Task: estimate the ML-r2SCAN result for SrTiZrTc6 (space group P2).
Answer: predicted energy band gap 0.00 eV